Machine-learning estimates for real and hypothetical materials (not first-principles results).

[ML-r²SCAN+rVV10] Sb20Ge9S57Se14 glass (remark: a learned potential made the glass): formation energy per atom = -0.13 eV/atom
[an ML model of the study of adsorption in HSE06+D4 (starting from r²SCAN's structures)] HfWC2 (10-14) surface (R-3m): adsorption energy E_ads of OH calculated using HSE06 with the D4 dispersion correction = -0.92 eV
[an ML model of a learned potential] 80GeO2–20MgO glass (mol%): density ρ = 3.36 g/cm^3
[ML-r²SCAN+U] MnV3Fe2O10 (P2_1): ΔH_f = -2.18 eV/atom